At the ML-r2SCAN+rVV10 level, amorphous SiO2-Al2O3-La2O3 (molar ratio 58.2:24.1:17.7) (remark: a learned potential made the glass) shows a formation energy of -3.3 eV/atom.
At the ML model of the study of adsorption in HSE06+D4 (starting from r2SCAN's structures) level, the monoclinic ScHf3Ge4(1 0 2) surface (space group Pm) shows an adsorption energy of H by HSE06+D4 of -0.3 eV.
According to an ML model of a dielectric-dependent hybrid+SOC, PbTiO3/LaAl0.75Y0.25O3, pseudomorphic on KTaO3(001) (remark: this method failed a lab check) has an electron barrier from the first layer into the second of 2.8 eV.
According to ML-r2SCAN+rVV10, MgGa2O4 (space group R-3m) has an energy of formation of -2.3 eV/atom.